Task: estimate the ML model of a dielectric-dependent hybrid with spin–orbit coupling result for the β-Al0.25In0.5Ga1.25O3/β-Ga2O3 heterojunction, (001) orientation, at the in-plane lattice constant of β-Al0.5Ga1.5O3 (remark: this method failed a lab check).
Answer: electron barrier from the first layer into the second 0.26 eV

Task: estimate the ML model of a dielectric-dependent hybrid with spin–orbit coupling result for the BiScO3/Sr0.5Ca0.5Sn0.25Ti0.75O3 heterojunction, (001) orientation, at the in-plane lattice constant of YInO3 (remark: this method failed a lab check).
Answer: electron barrier from the first layer into the second -0.52 eV

Q: What does an ML model of a dielectric-dependent hybrid with spin–orbit coupling give for the PbTiO3/CaTiO3 heterojunction, (001) orientation, at the in-plane lattice constant of SrTiO3 (remark: this method failed a lab check)?
A: The electron barrier from the first layer into the second is 0.30 eV.

Q: What does an ML model of a dielectric-dependent hybrid with spin–orbit coupling give for the Ca0.5Pb0.5HfO3/PbHfO3 heterojunction, (001) orientation, at the in-plane lattice constant of GdScO3 (remark: this method failed a lab check)?
A: The electron barrier from the first layer into the second is -1.46 eV.